According to ML-r²SCAN, intermetallic La$_2$FeIrZr$_4$ (C222) has a Debye temp. of 212 K. According to ML-r²SCAN, RbNaHgSnTe4 (C2) has a Debye temp. of 121 K. At the ML-r²SCAN level, Ca2CoPd9 (P4/mmm) shows a Debye temp. of 276 K. According to ML-r2SCAN+U, Na3Co2O4 (P21/m) has a Debye temp. of 462 K. At the ML-r²SCAN level, intermetallic Mg$_4$Sc$_2$V$_3$Ru$_3$ (P4/mmm) shows a Debye temp. of 401 K. At the ML-r²SCAN level, ZnAuCuMg$_3$Y$_3$ (P-6) shows a Debye temp. of 268 K. According to ML-r2SCAN+rVV10, Ga7H6N4Zn (C2/c) has a Debye temp. of 342 K. According to ML-r²SCAN, the magnesium copper selenide Mg$_3$CuSe$_2$ (I4$_1$32) has a Debye temp. of 301 K. According to ML-r²SCAN, intermetallic ZnPt$_4$Al (Cmmm) has a Debye temp. of 291 K. According to ML-r2SCAN+rVV10, the yttrium tantalum sulfide YTa$_2$S$_6$ (C2/m) has a Debye temp. of 256 K. At the ML-r²SCAN level, the manganese nickel germanide Mn$_6$Ni$_{16}$Ge$_7$ (Fm-3m) shows a Debye temp. of 434 K. According to ML-r²SCAN, intermetallic MgZn$_4$Hf$_3$ (R-3m) has a Debye temp. of 272 K.